formula; functional; remark; Young modulus [GPa]
amorphous W85Hf15 oxynitride with 5% N; ML-r²SCAN+rVV10; a learned potential made the glass; 46.7
glassy Sb₂₇Ag₁₆Ta₅₁Se₆; ML-r²SCAN+rVV10; a learned potential made the glass; 84
glassy Ge₄₂Sb₉Te₃₄S₁₅; ML-r²SCAN+rVV10; a learned potential made the glass; 29.7
glassy 47.1Nb₂O₅–52.9SiO₂ (mol%); ML-r²SCAN+rVV10; a learned potential made the glass; 60
amorphous B67Ta33 oxide; ML-r²SCAN+rVV10; a learned potential made the glass; 56
glassy Si₀.₄₃Al₀.₃₂Ga₀.₂₅O₁.₂₄₇N₀.₃₁₂; ML-r²SCAN+rVV10; a learned potential made the glass; 123
glassy Si₀.₄₅Y₀.₃₁Zr₀.₂₄O₁.₃₄₂N₀.₃₃₅; ML-r²SCAN+rVV10; a learned potential made the glass; 113
glassy 86.2ZrO₂–6.4Al₂O₃–7.4MgO (mol%); ML-r²SCAN+rVV10; a learned potential made the glass; 141